Rough figures, taken from calculations and perturbed at random.

Q: What is the approximate r²SCAN+rVV10 with HSE06 band edges hole barrier from the lower sheet into the upper for a MgCl2/HfS2 van der Waals heterostructure (remark: this method failed a lab check: barrier for holes)? A: about 2.24 eV.
Checked the approximate r²SCAN+rVV10 with HSE06 band edges hole barrier from the lower sheet into the upper for a ZrS2/MoTe2 van der Waals heterostructure (remark: unreliable, as it has next to no gap; this method failed a lab check: barrier for holes) and got 1.71 eV.
Property: hole barrier from the lower sheet into the upper; system: Mo0.25W0.75S2 on WSTe (remark: this method failed a lab check: barrier for holes); approximate r²SCAN+rVV10 with HSE06 band edges value: about 1.31 eV.
The hole barrier from the lower sheet into the upper obtained with approximate r²SCAN+rVV10 with HSE06 band edges for a WSe2/PtSeS van der Waals heterostructure (remark: this method failed a lab check: barrier for holes) is -1.55 eV.
Based on approximate r²SCAN+rVV10 with HSE06 band edges, the hole barrier from the lower sheet into the upper for a WSTe/PtSSe van der Waals heterostructure (remark: this method failed a lab check: barrier for holes) is estimated at about -1.5 eV.
Approximate r²SCAN+rVV10 with HSE06 band edges | a WSTe/phosphorene van der Waals heterostructure (remark: this method failed a lab check: barrier for holes) | hole barrier from the lower sheet into the upper | about -1.1 eV
Here the hole barrier from the lower sheet into the upper for a BiOCl/W0.5Mo0.5Te2 van der Waals heterostructure (remark: this method failed a lab check: barrier for holes) is given by approximate r²SCAN+rVV10 with HSE06 band edges as 3.4 eV.
Method: approximate r²SCAN+rVV10 with HSE06 band edges; property: hole barrier from the lower sheet into the upper; structure: a PtTeS/HfSe2 van der Waals heterostructure (remark: this method failed a lab check: barrier for holes); value: 0.83 eV.
If you need the hole barrier from the lower sheet into the upper for an arsenene/Sb2Te2Se van der Waals heterostructure (remark: this method failed a lab check: barrier for holes), approximate r²SCAN+rVV10 with HSE06 band edges gives 0.76 eV.
For a MoTeSe/WSSe van der Waals heterostructure (remark: this method failed a lab check: barrier for holes), the approximate r²SCAN+rVV10 with HSE06 band edges hole barrier from the lower sheet into the upper is about 0.88 eV.
For PtTe2 on GaS (remark: this method failed a lab check: barrier for holes), approximate r²SCAN+rVV10 with HSE06 band edges gives the hole barrier from the lower sheet into the upper as -2.50 eV.
